Estimates, from a fitted model

Columns: ML-estimated Debye temperature [K]; ML-estimated room-temperature thermal conductivity [W/(m K)]; ML-estimated average volume per atom [Å^3]
Mn<sub>2.15</sub>Ir<sub>4.75</sub>Ni<sub>0.25</sub>B<sub>2</sub> (manganese iridium nickel boride), 316 12.1 12.24
Ni<sub>0.98</sub>In<sub>0.02</sub> intermetallic, 448 119 11.07
YSi<sub>2</sub>Rh, 389 16.5 17.02
ZnAlAsS, 352 8.3 21.3
BaAsSe3, 178 0.69 29.3
Hf<sub>2</sub>SbInPt<sub>2</sub>, 277 4.85 20.7
Sr<sub>2</sub>TaMoO<sub>6</sub> (strontium tantalum molybdenum oxide), 448 3.67 12.91
TbFe2Ga2 intermetallic, 314 10.9 16.65
Ga0.62In0.38As, 288 8.7 24.5
Y<sub>10</sub>Al<sub>3</sub>Pd intermetallic, 270 1.21 27.5
SrCu<sub>5</sub>As<sub>3</sub> (strontium copper arsenide), 245 14.1 16.81
Ti0.8Ta0.2, 228 13.5 17.58
TaYbGa, 230 7.4 20.5
Mo<sub>5</sub>P<sub>1.2</sub>B<sub>1.8</sub>, 489 23.6 12.46
S<sub>2</sub>AgI, 142 0.62 27.1
ReNiSb<sub>2</sub> (rhenium nickel antimonide), 275 19.7 18.32
LuMgAu<sub>4</sub> intermetallic, 198 37.4 18.30
FeSn<sub>4</sub> intermetallic, 252 13.4 22.0
Zr<sub>2</sub>VTe<sub>4</sub> (zirconium vanadium telluride), 216 1.74 25.9
Mg<sub>7</sub>Ba<sub>8</sub>As<sub>6</sub>P<sub>4</sub>, 267 1.70 29.0
CoAuO2, 384 34.5 11.02
V<sub>2</sub>Ga intermetallic (No. 70), 463 10.1 14.03
Pt0.3Rh0.7, 413 116 14.17
Rh<sub>6</sub>PtMg<sub>2</sub>Se<sub>3</sub>O<sub>22</sub>, 417 5.4 11.56